Estimated by a model fitted to DFT

{"formula": "rhombohedral CdCl₂(0001)/monoclinic PbTi₃O₇(101)", "xc": "estimated r2SCAN+rVV10", "work of separation [J/m²]": 0.2}